These calculated values have been blurred a little, so none is exact

{"compound": "NiSi2", "space_group": "Fm-3m", "system": "Ti migration by the vacancy mechanism, fluorite-type, on Ni's site, paired with a vacancy of Ni", "method": "approximate DFT-r2SCAN", "remark": "In r2SCAN the search met a form with two or more host atoms on other elements' sites, 1.3 eV under the path's top; The r2SCAN search in 96 sites also met a path whose top is at only about 2.2 eV", "Em (along [1 0 1] and possibly other directions) [eV]": 3.32}
{"compound": "wurtzite ZnO", "system": "migration of the hafnium interstitial, q = +4", "method": "approximate DFT-r2SCAN", "barrier to migration along the (0 0 1) plane [eV]": 1.96}
{"compound": "tetragonal ZrO2", "system": "migration of the nitrogen interstitial, q = +3", "method": "approximate DFT-r2SCAN", "remark": "The lowest form's or the saddle's largest moves, in the smaller cell and then in HSE06, add up to over 0.8 Å, so HSE06's value is less sure", "3D migration energy barrier Em [eV]": 0.77}
{"compound": "hexagonal La2O3", "system": "aluminum–vacancy pair moving on the lanthanum sublattice, q = -3", "method": "approximate DFT-HSE06", "remark": "The lowest form's or the saddle's largest moves, in the smaller cell and then in HSE06, add up to over 0.8 Å, so HSE06's value is less sure", "barrier to migration along the (0 0 1) plane [eV]": 1.39}